| crystal | symmetry | system | functional | remark | result |
|---|---|---|---|---|---|
| As3 Cu5 Pt5 Sn2 | I-4m2, no. 119 | (112) surface | ML-r²SCAN | - | E_surf 0.97 J m-2 |
| TiCoP3W3 | I41/amd | - | ML-r²SCAN | - | average linear thermal expansion coefficient at 300 K 6.8 ×10⁻⁶ K⁻¹ |
| In1 Sb4 Sc1 Sr3 | P212121, no. 19 | - | ML-HSE06 | - | clamped-ion dielectric permittivity ε(∞) 10.1 |
| Na2BaO2 | I-42d | - | ML-r²SCAN | - | estimated E_gap 3.07 eV |
| Ga5As26S69 glass (at.%) | - | - | ML-r²SCAN+D3 | a learned potential made the glass | form. energy -0.08 eV/atom |
| Ag1 N2 V1 | I-42d, no. 122 | temperature: 300 | ML-r²SCAN+rVV10 | - | r2SCAN-BTE orientationally averaged lattice thermal conductivity at 300 K in the isotopically pure limit 4.4 W m⁻¹ K⁻¹ |
| La2O3–TiO2 glass (77 mol% La2O3, 23 mol% TiO2) | - | - | ML-r²SCAN with HSE06's shift | a learned potential made the glass; this method failed a lab check | estimated optical band gap (Tauc) 4.69 eV |
| Ca2HgBr6 | C2/m | - | ML-r²SCAN+rVV10 | without LO-TO splitting | highest optical phonon frequency at Γ 224 cm^-1 |
| AuGd3O6 | P-1 | - | ML-r²SCAN | without LO-TO splitting | highest optical phonon frequency at Γ 640 cm^-1 |
| lanthanum disilicide on an aluminum arsenide (001) substrate | - | - | ML-r²SCAN with HSE06 band edges | this method failed a lab check | n-type Schottky barrier 0.75 eV |
| In0.0625Al0.0625Ga0.875N/AlxGa1−xN (x = 0.8125) interface, (0001) orientation, at the in-plane lattice constant of GaN | - | - | ML-HSE06 + spin-orbit coupling | this method failed a lab check | conduction band offset of Al0.8125Ga0.1875N with respect to In0.0625Al0.0625Ga0.875N 1.12 eV |
| Cu2ZnGeO4 | I-42m | Cl on O's site | ML-r²SCAN with HSE06 band edges | further charges may be stable | charge-state transition level (0/-1) referenced to the VBM 1.22 eV |
| Sc2Nb | C2/m | - | ML-r²SCAN | - | shear modulus 38.4 GPa |
| Al2 Ca1 Ga6 Ho2 Zr3 | P1, no. 1 | neutral vacant Ho site (Vac_Ho), in the holmium-rich limit | ML-r²SCAN | - | E_form 3.54 eV |
| Ag2 Cs2 S4 U1 | C2/m, no. 12 | - | ML-HSE06 | - | estimated E_gap 2.18 eV |
| Ca1 Ge1 Sc3 Si3 Sn8 | P4/mmm, no. 123 | - | ML-r²SCAN | - | estimated E_gap 0.00 eV |
| GaAs1−xSbx (x = 0.3125)/In0.8125Al0.1875As0.75Sb0.25 interface, (110) orientation, at the in-plane lattice constant of InAs | - | - | ML-HSE06 + spin-orbit coupling | this method failed a lab check | conduction band offset of In0.8125Al0.1875As0.75Sb0.25 with respect to GaAs0.6875Sb0.3125 0.19 eV |
| B6 Hf1 O18 Sr7 | R-3, no. 148 | Li atom occupying a Sr lattice site (Li_Sr) | ML-DD-RSH-CAM | further charges may be stable | charge-state transition level (0/-1) referenced to the VBM 2.57 eV |
| cubic zirconium dodecaboride (110)/tetragonal barium trisulfide (001) Schottky contact | - | - | ML-r²SCAN+rVV10 with HSE06 band edges | this method failed a lab check | n-type Schottky barrier 0.96 eV |
| S1 Sr2 Te1 | R-3m, no. 166 | N atom occupying a S lattice site (N_S) | ML-r²SCAN+rVV10 with HSE06 band edges | further charges may be stable | charge-state transition level (0/-1) referenced to the VBM 0.91 eV |
| monolayer GaTe on CoSi2(110) | - | - | ML-r²SCAN+rVV10 with HSE06 band edges | this method failed a lab check | n-type Schottky barrier 0.64 eV |
| Na2 O2 S1 Te2 Ti2 | P-1, no. 2 | - | ML-r²SCAN+rVV10 | - | electron effective mass 1.55 m_e |
| Ca3 F18 Pr3 Ti1 Y2 | P1, no. 1 | - | ML-r²SCAN | - | formation energy from the elements -3.92 eV/atom |
| Ba6 Pd5 | Immm, no. 71 | - | ML-r²SCAN | - | compression modulus 28.9 GPa |
| Al8 Co4 V3 Zr21 | P4mm, no. 99 | - | ML-r²SCAN | - | compression modulus 110 GPa |
| bismuthyl chloride | P4/nmm, no. 129 | O antisite on the Cl site (O_Cl) | ML-r²SCAN+rVV10 with HSE06 band edges | further charges may be stable | charge-state transition level (+1/0) referenced to the VBM 0.92 eV |
| BL SnSc2Se4 | - | - | ML-r²SCAN+rVV10 | this method failed a lab check | separation energy per unit area 0.320 J m-2 |
| Al2O3–Ga2O3–BaO glass (72 mol% Al2O3, 15 mol% Ga2O3, 13.1 mol% BaO) | - | - | ML-r²SCAN+rVV10 | a learned potential made the glass | Young's modulus 130 GPa |
| cubic zinc sulfide (100)/rhombohedral Zr3O(10-11) interface | - | - | ML-r²SCAN+rVV10 | this method failed a lab check | work of separation per unit area 3.00 J m-2 |
| Ag3In/amorphous alumina interface, interfacial oxygen 4.5 nm⁻² | - | - | ML-r²SCAN | a learned potential made the glass; this method failed a lab check | effective workfunction Φ_eff 5.45 eV |
| amorphous Zr68N8Co12H12 at 2.386 g/cm³ | - | - | ML-r²SCAN+rVV10 | a learned potential made the glass | energy of formation from the elements -0.32 eV/atom |
| amorphous Ti67La19Al14 oxide | - | - | ML-r²SCAN with HSE06's shift | a learned potential made the glass; this method failed a lab check | estimated optical band gap (Tauc) 4.23 eV |